Hf₂Ga₆Al (P-3m1) / ML-r²SCAN / real relative permittivity (n² − k²) at 633 nm: -4.9
NiAg3Ge4 (Pm) / ML-r²SCAN / real relative permittivity (n² − k²) at 633 nm: -12.3
SrYTe₂Ga₄ (Amm2) / ML-r²SCAN / real relative permittivity (n² − k²) at 633 nm: 5.4
MgZr6Ti12Cd2Sb3 (P-42m) / ML-r²SCAN / real relative permittivity (n² − k²) at 633 nm: -2.4
Gd₃Y₉Al₁₆Ag₈ (P6₃/m) / ML-r²SCAN / real relative permittivity (n² − k²) at 633 nm: -1.5
Sn₃P₃S (Cmcm) / ML-r2SCAN+rVV10 / real relative permittivity (n² − k²) at 633 nm: 11.9
YRhAg₂ (P4/mmm) / ML-r²SCAN / real relative permittivity (n² − k²) at 633 nm: 0.8
Sc8NiAl2 (P6/mmm) / ML-r²SCAN / real relative permittivity (n² − k²) at 633 nm: -1.8